| Compound | Space group | Theory | Reflectance at 450 nm [%] |
|---|---|---|---|
| tetragonal BaGa₃Pd₄ | P4/mmm | ML-DFT (r2SCAN) | 48 |
| orthorhombic Au₃InSn | Pmmn | ML-DFT (r2SCAN) | 72 |
| tetragonal As₂CuNb₃Se₆ | P4/mmm | ML-r²SCAN+rVV10 | 44 |
| rhombohedral Al₃Au₃Ir₆Pd₆Sc₁₃ | R-3m | ML-DFT (r2SCAN) | 41 |